## In3CuAg4 (P4/mmm, no. 123)
ML-DFT (r2SCAN) results
single-crystal elastic constant C13: 74 GPa

## Ba2LaY6Fe6Cu3 (C2, no. 5)
ML-DFT (r2SCAN) results
single-crystal elastic constant C13: 29 GPa

## Cs9CaTePt9 (P222_1, no. 17)
ML-DFT (r2SCAN) results
single-crystal elastic constant C13: 16 GPa

## LaRhAl6 (P4/mmm, no. 123)
ML-DFT (r2SCAN) results
single-crystal elastic constant C13: 66 GPa

## BaLaCuTeS5 (Cmcm)
ML-DFT (r2SCAN) results
single-crystal elastic constant C13: 33 GPa

## Rb2Be3ZnGeS7 (Cc)
ML-DFT (r2SCAN) results
single-crystal elastic constant C13: 19 GPa

## Li5Zr2F13 (C2/m)
ML-DFT (r2SCAN) results
single-crystal elastic constant C13: 37 GPa

## LaCo2SnRuAu2 (P6_3/mmc, no. 194)
ML-DFT (r2SCAN) results
single-crystal elastic constant C13: 74 GPa

## NaCuU2V2O12 (P2_1, no. 4)
ML-DFT (r2SCAN) results
single-crystal elastic constant C13: 32 GPa

## K2PtF6 (P321, no. 150)
ML-DFT (r2SCAN) results
single-crystal elastic constant C13: 19 GPa

## Hf18Ti10Al3Zn5 (I4_1/amd, no. 141)
ML-DFT (r2SCAN) results
single-crystal elastic constant C13: 79 GPa

## GeNb3O7N (Cm, no. 8)
ML-DFT (r2SCAN) results
single-crystal elastic constant C13: 78 GPa

## CuNiGa (P-62m, no. 189)
ML-DFT (r2SCAN) results
single-crystal elastic constant C13: 132 GPa

## Dy2MgMnO6 (P-1)
ML-r²SCAN+U results
single-crystal elastic constant C13: 117 GPa

## AuIn12 (I4/mmm, no. 139)
ML-DFT (r2SCAN) results
single-crystal elastic constant C13: 42 GPa

## Mg2GaSnAs (P21/m)
ML-r²SCAN+rVV10 results
single-crystal elastic constant C13: 32 GPa